Predictions of a model fitted to DFT for real and hypothetical materials (not first-principles results):

Formula; Space group; Method; Result
Sr2Rh2Fe(511) slab; Cmmm; ML-RPBE; energy of oxygen adsorption with the revised Perdew–Burke–Ernzerhof (RPBE) functional -1.36 eV
Ta2LaN4(100) slab; Cmcm; an ML model of the study of adsorption in HSE06 (starting from r2SCAN's structures); E_ads(H) from HSE06 -0.80 eV
GaZn7As2(001) slab; I4/mmm; ML-r²SCAN; Cl adsorption energy (r2SCAN) -0.98 eV
PtGeSe(100) slab; Pca21; ML-RPBE; energy of oxygen adsorption with the revised Perdew–Burke–Ernzerhof (RPBE) functional 1.32 eV